{"formula": "AlNbO₄ (110) [C2/m]/Nd₂Hf₂S₇ (110) [Fd-3m] heterojunction", "xc": "ML-r2SCAN+rVV10 with HSE06 band edges", "remark": "4f levels left out", "E_v(AlNbO₄) - E_v(Nd₂Hf₂S₇) [eV]": -2.26}
{"formula": "Si–B–Ca–O glass (28.9 at.% Si, 3.1 at.% B, 2.8 at.% Ca and 65.2 at.% O)", "xc": "ML-r²SCAN", "remark": "a learned potential made the glass", "static dielectric constant ε_0": 4.48}
{"formula": "VNi₂/AlGaN₂ (000-1) metal-semiconductor junction", "xc": "ML-r2SCAN with HSE06 band edges", "remark": "this method failed a lab check", "electron injection barrier [eV]": 1.76}
{"formula": "Mn-Al-Ir compound Mn₄Al₁₃Ir₆", "sg": "Immm, #71", "case": "(001) slab", "xc": "ML-r²SCAN", "workfunction [eV]": 4.12}
{"formula": "As", "sg": "P63/mmc", "case": "dilute Al solute", "xc": "ML-r2SCAN+rVV10", "dissolution energy from the elemental solute [eV]": 0.10}
{"formula": "Rh/6H-SiC (0001) metal-semiconductor junction", "xc": "ML-r2SCAN with HSE06 band edges", "remark": "this method failed a lab check", "electron injection barrier [eV]": 1.70}
{"formula": "Hf-Zn-Ru compound HfZn₂Ru₉", "sg": "P6₁22, #178", "xc": "ML-r²SCAN", "α_V/3 at 300 K [×10⁻⁶ K⁻¹]": 8.4}
{"formula": "Y3AsTe3", "sg": "I4132", "xc": "ML-r²SCAN", "formation energy per atom [eV atom⁻¹]": -1.71}
{"formula": "strontium yttrium telluride SrY₂Te₄", "sg": "R-3m, #166", "xc": "ML-r2SCAN and r2SCAN+rVV10", "ε_inf": 6.87}
{"formula": "cesium rubidium thallium fluoride Cs₂Rb₃TlF₆", "sg": "C2/m, #12", "xc": "ML-r²SCAN", "effective mass of holes [mₑ]": 5.5}
{"formula": "Hf-Ti-In compound Hf₆TiIn", "sg": "P4/mmm, #123", "xc": "ML-PBEsol + SOC", "resistivity ρ at 300 K [micro-ohm cm]": 90}
{"formula": "film of Au (111) [Fm-3m] on AgScO₂ (01-12) [R-3m]", "xc": "ML-r2SCAN+rVV10 with HSE06 band edges", "remark": "this method failed a lab check", "electron injection barrier [eV]": 1.85}
{"formula": "Hg in Ru at 900 K", "xc": "ML-r²SCAN", "GB segregation free energy [eV]": -0.87}
{"formula": "Ge/Ga₀.₅₆₂₅Al₀.₄₃₇₅As heterostructure, strained to GaAs (001)", "xc": "ML-HSE06 + SOC", "remark": "this method failed a lab check", "E_c(Al₀.₄₃₇₅Ga₀.₅₆₂₅As) - E_c(Ge) [eV]": 0.29}
{"formula": "wurtz-stannite Ag₂CdSiS₄", "case": "point defect Cd_Ag", "xc": "ML-HSE", "remark": "further charges may be stable", "charge-state transition level (1+/0) referenced to the VBM [eV]": 2.19}
{"formula": "CsSbH₂Cl₈", "sg": "P-1, #2", "case": "point defect Y_Cs", "xc": "ML-HSE", "remark": "further charges may be stable", "charge-state transition level (1+/0) referenced to the VBM [eV]": 2.28}